Machine-learning estimates, not calculations

gold(100) deposited on ruthenium(0001)
functional: ML-estimated r2SCAN+rVV10
work per unit area to separate the interface into two free surfaces: 3.29 J/m²

Nb2AlC(0001) deposited on chrome carbide (101)
functional: ML-estimated r2SCAN+rVV10
work per unit area to separate the interface into two free surfaces: 5.03 J/m²

P42/mnm MoO2(001) on Cmcm Fe3Al2Si4(010)
functional: ML-estimated r2SCAN+rVV10
work per unit area to separate the interface into two free surfaces: 2.39 J/m²

SiC2N4(111) deposited on tellurium trioxide (0001)
functional: ML-estimated r2SCAN+rVV10
work per unit area to separate the interface into two free surfaces: 1.59 J/m²

palladium(110) deposited on barium trisulfide (100)
functional: ML-estimated r2SCAN+rVV10
remark: this method failed a lab check: work of separation
work per unit area to separate the interface into two free surfaces: 2.1 J/m²

Ce(111) on NbC(001) (rock salt structure)
functional: ML-estimated r2SCAN+rVV10
remark: this method has passed no lab check, and failed one on pairs that react
reversible work per unit area to separate the interface into two free surfaces: 2.5 J/m²

cadmium tin phosphide (101) deposited on copper indium diselenide (101)
functional: ML-estimated r2SCAN+rVV10
work per unit area to separate the interface into two free surfaces: 0.87 J/m²

P63/mmc Zr(0001) on Fd-3m Si(110)
functional: ML-estimated r2SCAN+rVV10
remark: this method failed a lab check: work of separation
work per unit area to separate the interface into two free surfaces: 3.56 J/m²

Nb3Au(100) deposited on platinum ditelluride (0001)
functional: ML-estimated r2SCAN+rVV10
work per unit area to separate the interface into two free surfaces: 2.21 J/m²

NbRu(110) deposited on AuSn(10-10)
functional: ML-estimated r2SCAN+rVV10
work per unit area to separate the interface into two free surfaces: 2.77 J/m²

copper(110) deposited on calcium fluoride (110)
functional: ML-estimated r2SCAN+rVV10
remark: this method failed a lab check: work of separation
work per unit area to separate the interface into two free surfaces: 0.61 J/m²

yttrium fluorosulfide (0001) deposited on thallium indium diselenide (100)
functional: ML-estimated r2SCAN+rVV10
work per unit area to separate the interface into two free surfaces: 0.41 J/m²